Formula & Method & Interfacial energy per unit area (γ_int) [J m⁻²] \\
\hline
BaSi on ZnO(0001) & ML-r2SCAN meta-GGA & -2.2 \\
La₃Sn₇/4H-SiC(0001) Schottky contact & ML-r2SCAN meta-GGA & 1.5 \\
ScRu/ZnO(0001) Schottky contact & ML-r2SCAN meta-GGA & -2.9 \\
YIr/GaAs(110) Schottky contact & ML-r2SCAN meta-GGA & -0.2 \\
YPd3 on InGaAs2(001) & ML-r2SCAN meta-GGA & 0.3 \\
Pt₃Sn/Ge(111) Schottky contact & ML-r2SCAN meta-GGA & -0.3 \\
RuAl/β-Ga₂O₃(010) Schottky contact & ML-r2SCAN meta-GGA & 0.8 \\
SrGe/AlGaN₂(000-1) Schottky contact & ML-r2SCAN meta-GGA & 1.4 \\
Hf₂Ga/AlN(0001) Schottky contact & ML-r2SCAN meta-GGA & 1.5 \\
Co/3C-SiC(110) Schottky contact & ML-r2SCAN meta-GGA & 2.8 \\
YIr on InGaP2(110) & ML-r2SCAN meta-GGA & -0.5 \\
Pb/Cd₂SeTe(001) Schottky contact & ML-r2SCAN meta-GGA & 0.3 \\
TiSb₂/AlAs(110) Schottky contact & ML-r2SCAN meta-GGA & 1.0 \\
Ni₂Ga₃/Si(001) Schottky contact & ML-r2SCAN meta-GGA & 1.0 \\
Pd₂Ge/InAlP₂(001) Schottky contact & ML-r2SCAN meta-GGA & 0.8 \\
Zr₂Rh/Si(110) Schottky contact, with S segregated at the interface & ML-r2SCAN meta-GGA & -0.7 \\
Au2Pb on AlAs(110) & ML-r2SCAN meta-GGA & 0.6 \\
Re/GaN(0001) Schottky contact & ML-r2SCAN meta-GGA & 2.2 \\
Zr on 3C-SiC(001) & ML-r2SCAN meta-GGA & 0.7 \\
Na/ZnTe(110) Schottky contact & ML-r2SCAN meta-GGA & -2.6 \\
NiSi/Ge(111) Schottky contact & ML-r2SCAN meta-GGA & 1.1 \\
CaAl₂/Si(111) Schottky contact, with P segregated at the interface & ML-r2SCAN meta-GGA & 0.2 \\
Ni4B3 on ZnO(0001) & ML-r2SCAN meta-GGA & 1.3 \\
Nb₃Sn/H-terminated diamond(110) Schottky contact & ML-r2SCAN meta-GGA & 0.6 \\
PtSi/InGaP₂(110) Schottky contact & ML-r2SCAN meta-GGA & 0.7 \\
YIn3 on InGaP2(001) & ML-r2SCAN meta-GGA & 0.1 \\
TaB/ZnSe(001) Schottky contact & ML-r2SCAN meta-GGA & 1.9 \\
MoN on InP(001) & ML-r2SCAN meta-GGA & -2.3 \\
ZrZn on β-Ga2O3(100) & ML-r2SCAN meta-GGA & -2.8 \\
Li/ZnO(0001) Schottky contact & ML-r2SCAN meta-GGA & -6.7 \\
Mo₅Si₃/ZnO(0001) Schottky contact & ML-r2SCAN meta-GGA & 1.0 \\
Y/Ga₂AsP(001) Schottky contact & ML-r2SCAN meta-GGA & -3.7 \\